Within ML-r2SCAN+rVV10, amorphous Ti47In43Al10 oxide (remark: a learned potential made the glass) is found to have a ΔE_f of -2.74 eV per atom. Within ML-r2SCAN+rVV10, amorphous TiO2/Al2O3-doped HfO2 (17.2 mol% TiO2 and 1 mol% Al2O3) (remark: a learned potential made the glass) is found to have a ΔE_f of -3.65 eV per atom.